Estimates, from a fitted model

# ML-estimated fundamental gap [eV]; ML-estimated highest phonon frequency [cm^-1]; ML-estimated thermal conductivity [W/(cm K)]; ML-estimated melting point [K]
CsPbI0.6Br2.4 | 2.28 130 0.00238 800
BaAg2SiTe4 | 1.30 340 0.0052 1097
InMg2O2(PO4) | 5.15 1000 0.0472 1885
BeAg2SnS4 | 2.29 550 0.0087 1203
SnH5CI1.57Br1.43N2 | 1.88 3000 0.0108 518
MoAlCl4 | 2.91 500 0.0192 611
MnH2 | 2.95 1500 0.134 1032
BLi2O2 | 6.27 1400 0.056 1184